Estimates, from a fitted model

ML-estimated ionization energy [eV]
SnZrBaS$_{4}$: 5.34
K$_{3}$Sb$_{2}$I$_{9}$: 5.93
ZrS0.62O1.38: 7.20
Li3YbAs2: 4.00
Ga$_{2}$Sr$_{3}$P$_{4}$: 4.31
Ga$_{0.11}$In$_{0.89}$P: 5.77
Ce$_{0.15}$La$_{0.85}$As: 3.93
BaCuSe$_{0.25}$Te$_{0.75}$F: 4.15
SmCrSn3S6: 5.12